| Compound | Method | Remark | Result |
|---|---|---|---|
| GaAs0.1875Sb0.8125/Hg0.375Mg0.625S0.8125Te0.1875 on GaP(001) | ML-HSE06 with spin–orbit coupling | this method failed a lab check | CBM of Hg0.375Mg0.625S0.8125Te0.1875 relative to GaAs0.1875Sb0.8125 -0.35 eV |
| Si0.46875Ge0.53125/GaAs0.4375Sb0.5625 on InP(001) | ML-HSE06 with spin–orbit coupling | this method failed a lab check | CBM of GaAs0.4375Sb0.5625 relative to Si0.46875Ge0.53125 0.39 eV |
| junction between InxAl1−xP (x = 0.9375) and InxAl1−xAs (x = 0.6875), pseudomorphic on In0.375Ga0.625As(001) | ML-HSE06 with spin–orbit coupling | this method failed a lab check | CBM of In0.6875Al0.3125As relative to In0.9375Al0.0625P -0.11 eV |
| junction between InAs1−xSbx (x = 0.125) and Zn0.75Cd0.25S0.1875Se0.125Te0.6875, pseudomorphic on GaAs(001) | ML-HSE06 with spin–orbit coupling | this method failed a lab check | CBM of Zn0.75Cd0.25S0.1875Se0.125Te0.6875 relative to InAs0.875Sb0.125 0.94 eV |
| InP/GaAs0.8125P0.1875 on InP(001) | ML-HSE06 with spin–orbit coupling | this method failed a lab check | CBM of GaAs0.8125P0.1875 relative to InP 0.00 eV |
| junction between InxAl1−xP (x = 0.3125) and In0.375Al0.5Ga0.125As, pseudomorphic on Si0.5Ge0.5(001) | ML-HSE06 with spin–orbit coupling | this method failed a lab check | CBM of In0.375Al0.5Ga0.125As relative to In0.3125Al0.6875P 0.17 eV |
| junction between GaAs1−xSbx (x = 0.125) and Al0.0625Ga0.9375As0.8125Sb0.1875, pseudomorphic on GaAs(001) | ML-HSE06 with spin–orbit coupling | this method failed a lab check | CBM of Al0.0625Ga0.9375As0.8125Sb0.1875 relative to GaAs0.875Sb0.125 0.09 eV |
| Zn0.4375Cd0.5625Se/Cd0.0625Mg0.9375S0.6875Se0.3125 on InP(001) | ML-HSE06 with spin–orbit coupling | this method failed a lab check | CBM of Cd0.0625Mg0.9375S0.6875Se0.3125 relative to Zn0.4375Cd0.5625Se 1.01 eV |
| junction between Si and CdS0.8125Se0.0625Te0.125, pseudomorphic on Si0.25Ge0.75(001) | ML-HSE06 with spin–orbit coupling | this method failed a lab check | CBM of CdS0.8125Se0.0625Te0.125 relative to Si 0.01 eV |
| junction between ZnxCd1−xS (x = 0.5) and ZnTe, pseudomorphic on Ge(110) | ML-HSE06 with spin–orbit coupling | this method failed a lab check | CBM of ZnTe relative to Zn0.5Cd0.5S 0.80 eV |
| junction between ZnxCd1−xSe (x = 0.1875) and InxAl1−xAs (x = 0.875), pseudomorphic on InP(001) | ML-HSE06 with spin–orbit coupling | this method failed a lab check | CBM of In0.875Al0.125As relative to Zn0.1875Cd0.8125Se -0.04 eV |
| junction between InxAl1−xAs (x = 0.9375) and In0.125Al0.875As0.6875Sb0.3125, pseudomorphic on In0.875Al0.125As(001) | ML-HSE06 with spin–orbit coupling | this method failed a lab check | CBM of In0.125Al0.875As0.6875Sb0.3125 relative to In0.9375Al0.0625As 0.99 eV |
| junction between ZnS1−xTex (x = 0.375) and AlAs1−xPx (x = 0.6875), pseudomorphic on GaAs0.1875P0.8125(001) | ML-HSE06 with spin–orbit coupling | this method failed a lab check | CBM of AlAs0.3125P0.6875 relative to ZnS0.625Te0.375 -0.42 eV |
| junction between GaSb and InAs1−xPx (x = 0.125), pseudomorphic on In0.8125Ga0.1875As(001) | ML-HSE06 with spin–orbit coupling | this method failed a lab check | CBM of InAs0.875P0.125 relative to GaSb -0.93 eV |
| In0.1875Ga0.8125P0.1875Sb0.8125/In0.125Al0.875Sb on AlAs0.375Sb0.625(110) | ML-HSE06 with spin–orbit coupling | this method failed a lab check | CBM of In0.125Al0.875Sb relative to In0.1875Ga0.8125P0.1875Sb0.8125 0.22 eV |
| junction between Al0.0625Ga0.9375As0.25Sb0.75 and MgS0.8125Se0.125Te0.0625, pseudomorphic on InP(001) | ML-HSE06 with spin–orbit coupling | this method failed a lab check | CBM of MgS0.8125Se0.125Te0.0625 relative to Al0.0625Ga0.9375As0.25Sb0.75 0.35 eV |